Machine-learning estimates, not calculations

ML-predicted r²SCAN+rVV10 run on tetragonal MnPd(110)/orthorhombic MoP₂(111) finished: work of separation = 2.7 J/m²
ML-predicted r²SCAN+rVV10 run on antiperovskite Ti₃InN(100)/cubic PbS(100) (remark: this method failed a lab check: work of separation) finished: work of separation = 2.3 J/m²
ML-predicted r²SCAN+rVV10 run on trigonal CaIr₂P₂(101̄0)/cubic OsSi(100) finished: work of separation = 3.5 J/m²
ML-predicted r²SCAN+rVV10 run on tetragonal MoSi₂(001)/B2 HoMg(110) finished: work of separation = 3.2 J/m²
ML-predicted r²SCAN+rVV10 run on hexagonal MoC(112̄0)/rhombohedral Ti₂O₃(0001) finished: work of separation = 2.9 J/m²
ML-predicted r²SCAN+rVV10 run on P6/mmm LaGa2(10-12) on R-3m KLaO2(10-14) (remark: this method failed a lab check: work of separation) finished: work of separation = 0.9 J/m²
ML-predicted r²SCAN+rVV10 run on cubic AlAs(110)/trigonal BeF₂(101̄1) finished: work of separation = 0.5 J/m²
ML-predicted r²SCAN+rVV10 run on tetragonal TiAl(001)/kagome CoSn(101̄0) finished: work of separation = 3.8 J/m²
ML-predicted r²SCAN+rVV10 run on SnO2-terminated BaSnO₃(001)–Bi(0001) interface (remark: this method failed a lab check: a work of adhesion's change between two substrates) finished: work of separation = 0.7 J/m²
ML-predicted r²SCAN+rVV10 run on Pm-3m NdCd(110) on P42/mnm SnO2(110) (remark: this method failed a lab check: work of separation) finished: work of separation = 2.8 J/m²
ML-predicted r²SCAN+rVV10 run on hexagonal C(0001)/rock-salt LaBi(100) finished: work of separation = 0.3 J/m²
ML-predicted r²SCAN+rVV10 run on bcc Cs(110)/cubic C(110) (remark: this method failed a lab check: work of separation) finished: work of separation = 1.1 J/m²